Estimates, from a fitted model

Columns: ML-estimated fundamental band gap [eV]; ML-estimated thermal conductivity [W/(m K)]; ML-estimated modulus of rigidity [GPa]; ML-estimated formation enthalpy [eV/atom]
Cl2 S11 Sb8 = 1.71, 0.98, 15.5, -0.37
Cs2AgBi0.09Sb0.91Br6 = 2.14, 0.373, 9.0, -1.23
orthorhombic Ag1 Cl3 K2 [Pnma] = 4.52, 0.75, 9.8, -1.72
Au0.0375Cu0.7125Ag0.2InTe2 = 0.93, 1.67, 17.9, -0.31
K3Bi0.7Sb1.3Cl9 = 2.71, 0.429, 7.8, -1.51
TlBr0.85F0.15 = 2.77, 0.327, 8.2, -0.96
Cu2CdAs0.9V0.1S4 = 1.77, 1.50, 24.8, -0.40
Bi1 Cs1 Hg1 Se3 = 1.41, 0.300, 10.6, -0.62